Estimates, from a fitted model

For each compound: ML-estimated electron work function [eV]; ML-estimated thermal conductivity [W/(cm K)]
Cs2SeI6 (#225): 5.07 0.0042
Eu5Pt3: 2.64 0.027
RbLa2I7 (#2): 4.10 0.0046
BaNiSeF (#129): 3.54 0.020
Li2Cr2O7: 5.78 0.025
Pb0.3Sn0.7: 4.25 0.24
K0.7La0.3: 2.20 0.12
Rb4PbF6: 3.78 0.0064